According to ML-DFT (r2SCAN), glassy As27Se57S16 (remark: a learned potential made the glass) has a low-frequency dielectric constant of 9.5. According to ML-DFT (r2SCAN), glassy 62.5SiO2·25Y2O3·12.5MgO (remark: a learned potential made the glass) has an E_form of -3.29 eV/atom. At the ML-r2SCAN+rVV10 level, the (100) monoclinic BaMnB2O5 surface (No. 14) shows a surface energy per unit area of 0.83 J/m^2. According to ML-DFT (r2SCAN), the (11-1) monoclinic Gd2HfAl6Zn surface (No. 12) has a work function Φ of 3.87 eV. At the ML-DFT (r2SCAN) level, trigonal Pd13Sn9 (No. 152) shows a bulk modulus B0 of 129 GPa. At the ML-DFT (r2SCAN) level, orthorhombic Sc3Co4Fe14In4Sn14 (No. 65) shows a bulk modulus B0 of 102 GPa. At the ML-DFT (r2SCAN) level, the (132) surface of Ba6CuN2 (C2/m) shows a surface energy per unit area of 0.26 J/m^2. At the ML-r2SCAN+rVV10 level, the (10-10) trigonal Fr2Au3Br surface (No. 164) shows a work function Φ of 3.01 eV.